Task: estimate the ML-HSE06 + spin-orbit coupling result for an InAsP (68.75% P)/AlAsSb (43.75% Sb) heterostructure on a (001) GaAs substrate (remark: this method failed a lab check).
Answer: valence band offset Ev(first layer) − Ev(second layer) -0.2 eV

Task: estimate the ML-HSE06 + spin-orbit coupling result for a GaAsP (31.25% P)/GaAsSb (37.5% Sb) heterostructure on a (001) InAs0.75P0.25 substrate (remark: this method failed a lab check).
Answer: valence band offset Ev(first layer) − Ev(second layer) -0.2 eV

Q: What does ML-HSE06 + spin-orbit coupling give for In0.125Al0.4375Ga0.4375As/Hg0.3125Zn0.3125Mg0.375Se on InP(110) (remark: this method failed a lab check)?
A: The valence band offset Ev(first layer) − Ev(second layer) is 0.8 eV.

Task: estimate the ML-HSE06 + spin-orbit coupling result for an In0.75Al0.25P0.75Sb0.25/InAlAs (62.5% In) heterostructure on a (001) Al0.5Ga0.5As substrate (remark: this method failed a lab check).
Answer: valence band offset Ev(first layer) − Ev(second layer) 0.2 eV

Q: What does ML-HSE06 + spin-orbit coupling give for an AlSb/InAlAs (81.25% In) heterostructure on a (001) In0.75Al0.25P substrate (remark: this method failed a lab check)?
A: The valence band offset Ev(first layer) − Ev(second layer) is 0.5 eV.

Q: What does ML-HSE06 + spin-orbit coupling give for a Zn0.6875Mg0.3125S0.1875Se0.8125/GaAs heterostructure on a (001) GaAs0.5625P0.4375 substrate (remark: this method failed a lab check)?
A: The valence band offset Ev(first layer) − Ev(second layer) is -1.3 eV.

Task: estimate the ML-HSE06 + spin-orbit coupling result for an In0.9375Al0.0625As0.875Sb0.125/InGaAs (50% In) heterostructure on a (001) InP substrate (remark: this method failed a lab check).
Answer: valence band offset Ev(first layer) − Ev(second layer) 0.3 eV

Q: What does ML-HSE06 + spin-orbit coupling give for a GaAs0.0625P0.375Sb0.5625/In0.375Al0.5Ga0.125As heterostructure on a (001) InP substrate (remark: this method failed a lab check)?
A: The valence band offset Ev(first layer) − Ev(second layer) is 0.6 eV.

Q: What does ML-HSE06 + spin-orbit coupling give for an Al0.3125Ga0.6875As0.25P0.75/AlGaAs (62.5% Al) heterostructure on a (001) GaAs substrate (remark: this method failed a lab check)?
A: The valence band offset Ev(first layer) − Ev(second layer) is 0.0 eV.

Task: estimate the ML-HSE06 + spin-orbit coupling result for an Al0.875Ga0.125As0.9375Sb0.0625/InAlAs (43.75% In) heterostructure on a (001) InP substrate (remark: this method failed a lab check).
Answer: valence band offset Ev(first layer) − Ev(second layer) 0.1 eV

Q: What does ML-HSE06 + spin-orbit coupling give for a SiGe (37.5% Ge)/AlAsSb (25% Sb) heterostructure on a (110) Ge substrate (remark: this method failed a lab check)?
A: The valence band offset Ev(first layer) − Ev(second layer) is 0.3 eV.

Task: estimate the ML-HSE06 + spin-orbit coupling result for In0.5625Ga0.4375As/InAs on In0.6875Ga0.3125As(001) (remark: this method failed a lab check).
Answer: valence band offset Ev(first layer) − Ev(second layer) -0.1 eV